Surrogate-model predictions

formula & symmetry & system & method & migration barrier [eV] \\
\hline
platinum & - & migration of the He interstitial & ML-estimated r2SCAN & 0.65 \\
zincblende boron arsenide & - & migration of the vanadium interstitial, singly positive & surrogate r2SCAN & 2.48 \\
orthorhombic disilicon dinitride oxide & - & migration of the Ti interstitial, net charge +4 & ML-estimated r2SCAN & 1.31 \\
aluminum nitride & - & migration of the Si interstitial, doubly positive & ML-r2SCAN & 1.35 \\
monoclinic zirconia & - & migration of the Sb interstitial, triply positive & surrogate r2SCAN & 2.41 \\
cuprite cuprous oxide & - & migration of the La interstitial, triply positive & ML-HSE06 & 0.84 \\
monoclinic hafnium oxide & - & migration of the Ru interstitial, doubly positive & surrogate r2SCAN & 3.62 \\
wurtzite beryllium oxide & - & migration of the Sb interstitial, triply positive & ML-HSE06 & 2.7 \\
zinc telluride & - & vacancy-mediated Ge diffusion on the Zn sublattice, net charge 0 & ML-predicted HSE06 & 1.69 \\
4H-silicon carbide & - & migration of the Co interstitial, doubly positive & ML-estimated HSE06 & 2.18 \\
germanium & - & migration of the Ta interstitial, doubly positive & ML-estimated HSE06 & 1.68 \\
magnesium oxide & - & migration of the Mn interstitial, net charge 0 & estimated HSE06 & 0.2 \\
rhombohedral lithium tantalate & - & migration of the Co interstitial, singly positive & estimated r2SCAN & 1.21 \\
orthorhombic yttrium fluoride & - & migration of the Co interstitial, triply positive & surrogate r2SCAN & 2.04 \\
silicon & - & migration of the W interstitial, singly positive & ML-HSE06 & 1.88 \\
CaF2 & Fm-3m & Sr migration by the vacancy mechanism, fluorite-type, on Ca's site, paired with a vacancy of Ca, charge -2 & ML-estimated r2SCAN & 2.34 \\
gallium antimonide & - & migration of the Ta interstitial, doubly positive & ML-predicted r2SCAN & 1.51 \\
rutile germanium dioxide & - & vacancy-mediated In diffusion on the Ge sublattice, net charge -5 & ML-predicted HSE06 & 2.6 \\
bulk 2H-tungsten disulfide & - & migration of the In interstitial, singly positive & ML-HSE06 & 1.36 \\
gallium nitride & - & vacancy-mediated W diffusion on the Ga sublattice, net charge 0 & ML-estimated r2SCAN & 2.91 \\
bixbyite scandium oxide & - & migration of the vanadium interstitial, net charge +5 & ML-estimated r2SCAN & 1.85 \\
β-gallium oxide & - & migration of the Se interstitial, doubly positive & ML-HSE06 & 0.64 \\
bixbyite indium oxide & - & migration of the H interstitial, singly negative & ML-estimated r2SCAN & 1.45 \\
hexagonal lanthanum oxide & - & migration of the P interstitial, triply positive & ML-r2SCAN & 1.43 \\
NiSi2 & Fm-3m & H migration by the interstitial mechanism, fluorite-type & ML-estimated r2SCAN & 0.59 \\
θ-alumina & - & migration of the Ru interstitial, net charge 0 & surrogate HSE06 & 0.67 \\
ordered crystalline IGZO & - & migration of the Ti interstitial, singly positive & ML-r2SCAN & 0.94 \\
ZnO & P63mc & Mn migration by the interstitial mechanism, wurtzite, charge 0 & ML-predicted r2SCAN & 0.55 \\
CdTe & F-43m & C migration by the interstitial mechanism, zinc-blende, charge +2 & ML-estimated r2SCAN & 0.76 \\
Al & Fm-3m & Fe migration by the vacancy mechanism, fcc, on Al's site, paired with a vacancy of Al & estimated r2SCAN & 1.09 \\
β-silicon nitride & - & migration of the Zn interstitial, net charge 0 & estimated HSE06 & 0.14 \\
garnet YAG & - & migration of the As interstitial, singly negative & ML-predicted HSE06 & 0.64 \\